Rough figures, taken from calculations and perturbed at random

| formula | space group | system | theory | remark | ε(+1/-1) above the valence band maximum [eV] |
|---|---|---|---|---|---|
| monoclinic HfO2 | P21/c | 1NN complex of the S-on-O substitution with N at an interstitial site | approximate HSE06 | S_O–N_i(+1) can rearrange into a lower defect; S_O–N_i(-1) can rearrange into a lower defect; S_O–N_i can rearrange into a lower defect; a level of S_O–N_i may be missing | 3 |